Estimates for ideal, clean interfaces

tetragonal BaTiO3(100) deposited on cubic MgSe2(100) by ML-r2SCAN+rVV10 -> work of separation 0.71 J/m²
AgMg(110)/SrF2(110) stack by ML-r2SCAN+rVV10 (remark: this method failed a lab check: a work of adhesion's change between two substrates) -> work of separation 0.54 J/m²